Estimates from a network trained on simulations.

We ran ML-LDA on RuAg₈ (I4/mmm, no. 139) and found that its predicted band gap is 0.00 eV.

When BaTaNbO6 (P-1) is calculated with ML-r²SCAN, the predicted band gap is 4.32 eV.